Estimated by a model fitted to DFT

At the ML-predicted HSE06 level, an interstitial Cr atom in the first coordination shell of Hf on the Sn sublattice in litharge-type SnO shows a E_B (neutral) of 0.22 eV.

According to estimated HSE06, Mo at a site normally held by Ga and the Ag-on-Ga substitution on neighbouring sites in β-Ga2O3 has a binding energy (positive if they attract) (Ag_Ga(0) + Mo_Ga(+2) → Ag_Ga–Mo_Ga(+2)) of 1.14 eV.

At the ML-predicted HSE06 level, the Li_i defect adjacent to one Ge atom in place of a host B atom in zinc-blende BAs shows a binding energy (positive if they attract) (Ge_B(+1) + Li_i(+1) + 2 e⁻ → Ge_B–Li_i(0)) of 0.09 eV.

According to surrogate HSE06, the nearest-neighbour pair of interstitial C and a single K interstitial in polar orthorhombic HfO2 has a reaction energy gain for C_i(+4) + K_i(+1) → C_i–K_i(+5) of -0.4 eV.

According to estimated HSE06, the nearest-neighbour configuration of the Mn interstitial and Te at a site normally held by Ge in alpha-Ge has a fixed-charge binding energy for Te_Ge(+2) + Mn_i(0) → Te_Ge–Mn_i(+2) of 0.16 eV.

At the estimated HSE06 level, the Ga_Zn-P_Zn pair in wurtzite ZnO shows a binding energy when E_F lies at the valence band's top of -1.29 eV.

According to ML-HSE06, the nearest-neighbour pair of one B atom in place of a host Ti atom and Sn on the Ti sublattice in anatase TiO2 has a complex binding energy with E_F at the conduction band's bottom of 0.18 eV.

According to ML-predicted HSE06, a Cu interstitial paired with a K atom at an interstitial site in α-quartz GeO2 [P3121] has a binding energy (positive if they attract) (Cu_i(+2) + K_i(+1) → Cu_i–K_i(+3)) of -0.98 eV.

According to ML-HSE06, F substituting for P adjacent to a single S atom replacing P in zinc-blende GaP has a stabilization energy of the pair in F_P(0) + S_P(+1) → F_P–S_P(+1) of 0.57 eV.

According to ML-predicted HSE06, the Sn vacancy with the W_Sn substitutional defect as its nearest neighbour in rutile SnO2 has an association energy for W_Sn(+1) + v_Sn(-3) → W_Sn–v_Sn(-2) of 4.03 eV.

According to surrogate HSE06, F on O's site next to Zn on Zr's site in monoclinic ZrO2 [P21/c] has a binding energy of the pair in charge state -1 of 0.91 eV.

At the ML-HSE06 level, an extra Cu atom between lattice sites paired with the Zr_Al substitutional defect at nearest-neighbour distance in corundum (Al2O3) shows a binding energy (positive if they attract) (Zr_Al(+1) + Cu_i(+1) → Zr_Al–Cu_i(+2)) of -0.07 eV.

At the ML-estimated HSE06 level, a single Co interstitial in the first coordination shell of the N_i defect in wurtzite AlN shows an energy lowering upon pairing, Co_i(+1) + N_i(+1) → Co_i–N_i(+2) of 0.54 eV.

According to estimated HSE06, an Y_Hf substitution next to a Mn_i interstitial in HfZrO4 [Pc] (an ordered alloy) has an energy lowering upon pairing, Y_Hf(-1) + Mn_i(+4) → Y_Hf–Mn_i(+3) of 0.88 eV.

According to surrogate HSE06, one Sb atom in place of a host Si atom immediately neighbouring a single S atom replacing O in low quartz (SiO2) has a binding energy (positive if they attract) (S_O(+2) + Sb_Si(+1) → S_O–Sb_Si(+3)) of -0.49 eV.

According to ML-predicted HSE06, Mg on Y's site next to Mg on Y's site in bixbyite Y2O3 has a binding energy for Mg_Y(0) + Mg_Y(0) → Mg_Y–Mg_Y(0) of 1.04 eV.